According to ML-r2SCAN+rVV10, the (11-1) surface plane of KV6Se8 [No. 1] has a valence band maximum below the vacuum level of 4.5 eV. According to an ML model of the study of adsorption in HSE06+D4 (starting from r2SCAN+rVV10's structures), the (102) surface plane of NdAgCl4 [No. 125] has an E_ads of CO (HSE06+D4) of -0.5 eV.